Estimates from a network trained on simulations for known or invented materials.

- Ac₄H₁₂Rh [No. 229]: ML-r2SCAN cohesive energy 3.36 eV/atom
- Br₆CdCl₂Cs₆ [No. 225]: ML-r²SCAN+rVV10 cohesive energy 3.05 eV/atom
- Au₆Hg₂Nb₇Ni₆Sn₇ [No. 38]: ML-r2SCAN cohesive energy 4.35 eV/atom
- BeCa₃O₄ [No. 139]: ML-r2SCAN cohesive energy 5.68 eV/atom